In place of calculations or measurements, all entries below give a machine-learned model's estimate of what the named method would yield. Some random noise has been added.

Density functional theory with estimated HSE puts the association energy (positive means attraction) for neutral defects for a pair made of substitutional Mg and an interstitial Cr atom in α-germanium at 1.98 eV.
In the estimated r²SCAN description of the Zr_i defect at the interface of LaC$_2$ on Si(001) (remark: an idealized interface), the interface segregation energy (lowest-energy interface site minus semiconductor bulk site) is -1.1 eV.
Next is Sb(0001) in contact with AlN(11$\bar{2}$0) (wurtzite type) across an interface containing 8.4 atoms of fluorine per square nanometre (remark: this method failed its lab check), where estimated r2SCAN+rVV10 puts the work of separation (relaxed separated slabs minus the joined interface, per unit area, with the impurity on its preferred side) at 0.5 J m-2.
In estimated HSE, the binding energy of the complex for neutral defects (energy released on pairing) associated with the platinum-silver pair (Pt_{Hf}–Agᵢ) in hafnon (hafnium(IV) silicate) is 6.5 eV.
For Y on SiGe(001) with the scandium interstitial at the interface (remark: an idealized interface), estimated r²SCAN gives the segregation energy (best interface site versus semiconductor bulk, negative values favour pile-up) as -1.1 eV.
Evaluating the binding energy (positive if they attract) (between neutral defects) for the Co–Be complex (Co_Si–Be_Si) in silicon with estimated HSE gives 0.3 eV.
In the case of α-Ge containing an interstitial chlorine atom attached to a dopant-vacancy complex of composition Zn2V, the attachment energy (one extra neutral interstitial joining a neutral cluster, positive if bound) from estimated HSE is 3.7 eV.
Note that the estimated HSE neutral-interstitial binding energy for interstitial silver added to the dopant-decorated vacancy N4V in α-Ge is 2.2 eV.
The estimated r²SCAN functional places the best-site segregation energy (interface minus semiconductor interior) for chromium at an interstitial site in the interfacial region of NiGe/Si(110) (remark: an idealized interface) at about -2.20 eV.
For reference, the estimated HSE trapping energy (energy released when the neutral cluster binds one more neutral interstitial) for one chromium atom in an interstitial position bound to a vacant site bordered by three B in substitutional positions in Si-I is about 3.29 eV.
The table lists the estimated r²SCAN dopant segregation energy for the HfOs/Si(110) heterointerface hosting the beryllium-on-Si substitution (remark: an idealized interface) as -2.28 eV.
With the estimated HSE functional, the binding energy of the complex (positive means attraction) for neutral pair from neutral constituents for the copper-nitrogen pair (CuMo–NS) in 2H-molybdenum(IV) sulfide (P63/mmc) works out to about 0.2 eV.
In this work, the interfacial work of separation (both surfaces relaxed, impurity retained by the one that binds it more strongly) for Pt(111) bonded to LiCl(110) (rock salt type) with 1.2e15 atoms/cm² of aluminum in between (remark: this method failed a lab check: a work of adhesion's change between two substrates) at the estimated r2SCAN+rVV10 level is 0.5 J m-2.
